Estimated by a model fitted to DFT

Q: What does ML-estimated HSE06 give for the In_Ga substitutional defect as a nearest neighbour of substitutional Ag on the Ga site in wurtzite GaN (P63mc)?
A: The binding energy (positive if they attract) (Ag_Ga(-2) + In_Ga(0) → Ag_Ga–In_Ga(-2)) is -0.03 eV.